Estimated by a model fitted to DFT

When Li on Hf's site next to interstitial H in monoclinic HfO2 (P21/c) is calculated with surrogate HSE06, the binding energy for E_F pinned at the host's own trapped hole's level is 0.14 eV.
When a nearest-neighbor pair of germanium at a zinc site and chlorine at an oxygen site in wurtzite ZnO is calculated with ML-predicted HSE06, the binding energy (attraction positive) for Cl_O(+1) + Ge_Zn(0) → Cl_O–Ge_Zn(+1) is 0.05 eV.
We ran estimated HSE06 on Na substituting for Sn with the Ge_Sn substitutional defect as its nearest neighbour in tetragonal SnO and found that its pair binding energy for a Fermi level at the valence band's top is 0.08 eV.
We ran ML-HSE06 on the 1NN complex of Ti occupying one Ga site with the Ti_Ga substitutional defect in alpha-GaN and found that its Fermi-level-dependent binding energy at the conduction band's bottom is 0.34 eV.
When a complex of Te on the Si site and a Cr interstitial in diamond cubic Si is calculated with ML-estimated HSE06, the binding energy (positive if they attract) (Fermi level at the valence band's top) is -0.56 eV.
We ran estimated HSE06 on B on Si's site next to Be on Si's site in hafnon, HfSiO4 and found that its binding energy (positive if they attract) (B_Si(0) + Be_Si(0) → B_Si–Be_Si(0)) is 1.19 eV.
We ran surrogate HSE06 on W at a site normally held by Sn as a nearest neighbour of Zn on the Sn sublattice in rutile SnO2 (P42/mnm) and found that its association energy for W_Sn(+2) + Zn_Sn(-2) → W_Sn–Zn_Sn(0) is 2.23 eV.
When a nearest-neighbor pair of a F interstitial and Li replacing a Ge atom in α-quartz GeO2 (P3121) is calculated with estimated HSE06, the binding energy of the neutral pair is 2.2 eV.
We ran estimated HSE06 on one Sc atom in place of a host Cu atom paired with N at a site normally held by O at nearest-neighbour distance in cuprite Cu2O and found that its reaction energy gain for N_O(-1) + Sc_Cu(+1) → N_O–Sc_Cu(0) is 0.93 eV.
We ran estimated HSE06 on the Al_W-W_i complex in tungstenite (WS2) (P63/mmc) and found that its pair binding energy at total charge 0 is 2.76 eV.
When Cl on O's site next to F on O's site in cubic Y2O3 is calculated with ML-HSE06, the binding energy for E_F pinned at the conduction band's bottom is 0.22 eV.
When Fe substituting for Sr adjacent to Sc substituting for Ti in tetragonal SrTiO3 is calculated with estimated HSE06, the binding energy of the +2 complex is 0.26 eV.
When the nearest-neighbour configuration of Br at a site normally held by O and one Nb atom in place of a host Al atom in theta-Al2O3 (C2/m) is calculated with ML-predicted HSE06, the association energy for Br_O(+1) + Nb_Al(+2) → Br_O–Nb_Al(+3) is -0.91 eV.
We ran ML-HSE06 on a complex of a K interstitial and a Na atom at an interstitial site in 2H-MoS2 and found that its binding energy when E_F lies at the conduction band's bottom is -0.34 eV.
We ran surrogate HSE06 on F replacing an As atom next to a F atom at an interstitial site in zinc-blende GaAs (F-43m) and found that its Fermi-level-dependent binding energy at the conduction band's bottom is 1.12 eV.
We ran ML-HSE06 on the first-neighbour pair formed by the Al_Ga substitutional defect and Ba on the Ga sublattice in In0.5Ga0.5As, with In and Ga in alternate (001) planes (the real alloy is mostly random) and found that its binding energy, neutral complex from neutral partners is 0.15 eV.
We ran ML-predicted HSE06 on a sodium atom at an interstitial site next to a nickel interstitial in zinc-blende GaP (F-43m) and found that its neutral-state association energy is 0.14 eV.
We ran ML-predicted HSE06 on a pair made of Ge substituting for Zr and vanadium at an interstitial site in baddeleyite (ZrO$_{2}$) and found that its binding energy of the complex (positive if bound) for ($\mathrm{Ge_{Zr}}$–$\mathrm{vanadium_{i}}$)′′ formed from $\mathrm{Ge_{Zr}}$′′ + $\mathrm{vanadium_{i}}^{×}$ is 0.75 eV.
When the nearest-neighbour configuration of Sc at a site normally held by B and the H interstitial in h-BN (P63/mmc) is calculated with ML-predicted HSE06, the complex binding energy with E_F at the valence band's top is 1.49 eV.
We ran ML-estimated HSE06 on the Si_Zn-Li_i complex in zinc-blende ZnTe and found that its neutral complex dissociation energy is 0.69 eV.
When In on Ce's site next to Zr on Ce's site in ceria (CeO2) (Fm-3m) is calculated with ML-estimated HSE06, the binding energy (positive if they attract) (In_Ce(-1) + Zr_Ce(+1) → In_Ce–Zr_Ce(0)) is 0.47 eV.
When the nearest-neighbour configuration of substitutional As on the O site and substitutional As on the Hf site in HfZrO4 (Pc) (an ordered alloy) is calculated with estimated HSE06, the neutral complex dissociation energy is 3.04 eV.
We ran surrogate HSE06 on a single W atom replacing In and interstitial Mn side by side in zinc-blende InP and found that its binding energy at E_F = the conduction band's bottom is 0.88 eV.
When beryllium on the silicon site paired with interstitial chromium in 3C-SiC is calculated with ML-estimated HSE06, the equilibrium binding energy at the conduction band's bottom is 2.19 eV.